Estimated by a model fitted to DFT

ML-r2SCAN+rVV10 run on YH2 (110) [Fm-3m]/Sr (0001) [P6_3/mmc] finished: work of separation = 1.16 J/m²
ML-r2SCAN+rVV10 run on Co (10-11) [P6_3/mmc]/Ru (10-11) [P6_3/mmc] finished: work of separation = 5.03 J/m²
ML-r2SCAN+rVV10 run on Pd7Se2 (001) [P2_1/c]/Cr3C2 (001) [Pnma] finished: work of separation = 3.66 J/m²
ML-r2SCAN+rVV10 run on Ir (110) [Fm-3m]/PdTe (10-10) [P6_3/mmc] finished: work of separation = 2.82 J/m²
ML-r2SCAN+rVV10 run on SrMg (100) [Pm-3m]/BeO (10-10) [P6_3mc] (remark: this method failed a lab check: work of separation) finished: work of separation = 0.96 J/m²
ML-r2SCAN+rVV10 run on NbTe4 (111) [P4/mcc]/Pb (111) [Fm-3m] finished: work of separation = 0.72 J/m²
ML-r2SCAN+rVV10 run on CoAl (110)/ZnTiO3 (10−14) (remark: this method failed a lab check: a work of adhesion's change between two substrates) finished: work of separation = 1.82 J/m²
ML-r2SCAN+rVV10 run on Li3PO4 (100) [Pnma]/Ho2O2Se (01-11) [P-3m1] finished: work of separation = 0.7 J/m²
ML-r2SCAN+rVV10 run on Rh (001)/LaGaO3 (100) (remark: this method failed a lab check: a work of adhesion's change between two substrates) finished: work of separation = 1.92 J/m²
ML-r2SCAN+rVV10 run on LaAlO3 (0001) [R-3c]/HfSe3 (001) [P2_1/m] finished: work of separation = 0.3 J/m²
ML-r2SCAN+rVV10 run on BaI2 (101) [Pnma]/PbS (110) [Fm-3m] finished: work of separation = 0.37 J/m²
ML-r2SCAN+rVV10 run on MoP2 (010) [Cmc2_1]/MgSiAs2 (100) [I-42d] (remark: this method failed a lab check: work of separation) finished: work of separation = 1.05 J/m²
ML-r2SCAN+rVV10 run on PtP2 (110) [Pa-3]/BaMgF4 (010) [Cmc2_1] finished: work of separation = 0.48 J/m²
ML-r2SCAN+rVV10 run on SrMg2N2 (10-11) [P-3m1]/Ge (111) [Fd-3m] finished: work of separation = 1.09 J/m²
ML-r2SCAN+rVV10 run on LaAlO3 (110) [Pm-3m]/ScNbO4 (110) [P2/c] finished: work of separation = 2.04 J/m²
ML-r2SCAN+rVV10 run on HfSi (110) [Pnma]/RbSmO2 (10-14) [R-3m] (remark: this method failed a lab check: work of separation) finished: work of separation = 1.19 J/m²
ML-r2SCAN+rVV10 run on Sm (0001) [P6_3/mmc]/RbLuSe2 (11-20) [R-3m] (remark: this method failed a lab check: work of separation) finished: work of separation = 1.14 J/m²
ML-r2SCAN+rVV10 run on Na2Te (110) [Fm-3m]/FeAs2 (010) [Pnnm] finished: work of separation = 0.48 J/m²
ML-r2SCAN+rVV10 run on P63/mmc Sm(0001) on P-6m2 MoP(0001) finished: work of separation = 3.98 J/m²
ML-r2SCAN+rVV10 run on LaSn3 (100) [Pm-3m]/Pt3Ge (101) [I4/mcm] finished: work of separation = 2.64 J/m²
ML-r2SCAN+rVV10 run on Al (110) [Fm-3m]/Li2ZrF6 (10-10) [P-31m] (remark: this method failed a lab check: work of separation) finished: work of separation = 0.21 J/m²
ML-r2SCAN+rVV10 run on MgAl2O4 (111) [Fd-3m]/SrCO3 (001) [Pnma] finished: work of separation = 2.05 J/m²
ML-r2SCAN+rVV10 run on P6/mmm TaB2(0001) on Pnma Ir2Si(010) finished: work of separation = 5.94 J/m²
ML-r2SCAN+rVV10 run on Cr2AlC (0001) [P6_3/mmc]/LaSb (100) [Fm-3m] finished: work of separation = 2.49 J/m²
ML-r2SCAN+rVV10 run on Na(110) on B-ended W2B(001) (CuAl2 structure) (remark: this method has passed no lab check, and failed one on pairs that react) finished: work of separation = 1.6 J/m²
ML-r2SCAN+rVV10 run on InBi (102) [P4/nmm]/Ca2Ge (001) [Pnma] (remark: this method failed a lab check: work of separation) finished: work of separation = 1.07 J/m²
ML-r2SCAN+rVV10 run on KrF2 (112) [I4/mmm]/GeTe (100) [Fm-3m] finished: work of separation = 1.7 J/m²
ML-r2SCAN+rVV10 run on AlSb (100) [F-43m]/Ba2PdF6 (100) [Cmce] finished: work of separation = 1.61 J/m²
ML-r2SCAN+rVV10 run on Hf (0001)/TaN-terminated Ta2N (11−21) (remark: this method has passed no lab check, and failed one on pairs that react) finished: work of separation = 4.55 J/m²
ML-r2SCAN+rVV10 run on TiAl3 (101) [I4/mmm]/NbIr (101) [P4/mmm] finished: work of separation = 4.1 J/m²
ML-r2SCAN+rVV10 run on W (110)/B-terminated ZrB2 (0001) (remark: this method has passed no lab check, and failed one on pairs that react) finished: work of separation = 6.11 J/m²
ML-r2SCAN+rVV10 run on Yb3Si5 (10-11) [P-62m]/NbP (101) [I4_1md] finished: work of separation = 2.42 J/m²